{"compound": "monoclinic LuMo₃HSe₄Cl₃", "space_group": "P2/c", "method": "ML-HSE06", "predicted band gap [eV]": 2.10}
{"compound": "monoclinic Na₂Mg₄SbW₂N₉", "space_group": "P2₁/c", "method": "ML-HSE06", "predicted band gap [eV]": 3.76}
{"compound": "hexagonal SnV₂S₇", "space_group": "P6₃/m", "method": "an ML model of an optimally tuned hybrid with spin-orbit coupling", "predicted band gap [eV]": 1.45}
{"compound": "NiTi7O16", "space_group": "P2/c", "method": "ML-HSE06", "predicted band gap [eV]": 2.27}
{"compound": "NaLi2GaS3", "space_group": "Pnma", "method": "ML-HSE06+D3", "predicted band gap [eV]": 4.12}
{"compound": "cubic Ni₃Sb₄O₆F₆", "space_group": "I-43m", "method": "ML-HSE06", "predicted band gap [eV]": 4.33}
{"compound": "triclinic C₁₅H₁₇N₅Sb₂", "space_group": "P-1", "method": "ML-HSE06", "predicted band gap [eV]": 2.74}
{"compound": "orthorhombic Te₆O₁₁Br₂", "space_group": "Cmcm", "method": "ML-GW (G₀W₀@r2SCAN)", "predicted band gap [eV]": 4.42}
{"compound": "orthorhombic ZrTe₂O₈", "space_group": "Cmmm", "method": "ML-HSE06", "predicted band gap [eV]": 2.73}
{"compound": "monoclinic Na₃Ca₂B₂SbO₉", "space_group": "C2/c", "method": "ML-HSE06", "predicted band gap [eV]": 5.03}
{"compound": "MgFe2CoF12", "space_group": "Cm", "method": "ML-HSE06", "predicted band gap [eV]": 3.02}
{"compound": "monoclinic BaCrF₄", "space_group": "Cm", "method": "ML-HSE06", "predicted band gap [eV]": 4.40}
{"compound": "monoclinic CaYCuO₃", "space_group": "P2₁/m", "method": "ML-HSE06", "predicted band gap [eV]": 3.58}
{"compound": "tetragonal CuMgRhF₆", "space_group": "P4₂nm", "method": "ML-HSE06", "predicted band gap [eV]": 1.27}
{"compound": "tetragonal LaPr₂BiO₄I₄", "space_group": "P4mm", "method": "ML-HSE06", "remark": "4f levels left out", "predicted band gap [eV]": 3.31}
{"compound": "Y2Hf8Sc5Sn3S17", "space_group": "P4/mmm", "method": "ML-HSE06", "predicted band gap [eV]": 0.00}
{"compound": "trigonal Li₂Ti₇FePdN₅", "space_group": "P321", "method": "ML-HSE06", "predicted band gap [eV]": 0.00}
{"compound": "monoclinic Tl₅AgGe₂WF₁₈", "space_group": "Pc", "method": "ML-HSE06", "predicted band gap [eV]": 3.12}
{"compound": "triclinic Te₂Ag₃W(PO₄)₆", "space_group": "P1", "method": "ML-HSE06", "predicted band gap [eV]": 1.45}
{"compound": "K3TlI4", "space_group": "P2", "method": "ML-HSE06", "predicted band gap [eV]": 4.00}
{"compound": "cubic Tl₃MnSe₄", "space_group": "I-43m", "method": "ML-HSE06", "predicted band gap [eV]": 0.00}
{"compound": "tetragonal Dy₂O₂IBr", "space_group": "P4mm", "method": "ML-HSE06", "remark": "4f levels left out", "predicted band gap [eV]": 4.67}
{"compound": "orthorhombic Lu₄NbInSe₂O₇", "space_group": "Amm2", "method": "ML-DD-r2SCANH with spin-orbit coupling", "predicted band gap [eV]": 1.81}
{"compound": "rhombohedral AlP₅Se₆S₄", "space_group": "R-3", "method": "ML-DD-RSH-CAM with spin-orbit coupling", "predicted band gap [eV]": 2.71}
{"compound": "Rb2Zn3(P2O7)2", "space_group": "P21", "method": "ML-DD-r2SCANH with spin-orbit coupling", "predicted band gap [eV]": 8.79}
{"compound": "monoclinic La₂BN₃", "space_group": "P2₁/c", "method": "ML-HSE06", "predicted band gap [eV]": 2.32}
{"compound": "Na2Rb3UO6", "space_group": "C2/m", "method": "ML-HSE06", "predicted band gap [eV]": 3.56}
{"compound": "monoclinic KAgSnS₂", "space_group": "C2/m", "method": "ML-HSE06", "predicted band gap [eV]": 1.71}
{"compound": "tetragonal CsIO₂F₄", "space_group": "P-42₁m", "method": "ML-HSE06", "predicted band gap [eV]": 4.84}
{"compound": "orthorhombic CuInP₄", "space_group": "F222", "method": "ML-GW (G₀W₀@HSE06)", "predicted band gap [eV]": 1.07}
{"compound": "cubic Rb₂PbBr₆", "space_group": "Fm-3m", "method": "ML-HSE06", "predicted band gap [eV]": 1.05}
{"compound": "orthorhombic CoHf₆N₄", "space_group": "Cmcm", "method": "ML-HSE06", "predicted band gap [eV]": 0.00}